Surrogate-model predictions

monoclinic HfO2 (P21/c), P on O's site next to Sc on Hf's site by surrogate HSE (remark: shallow levels aren't counted) => transition level above valence band (+2/0) 2.73 eV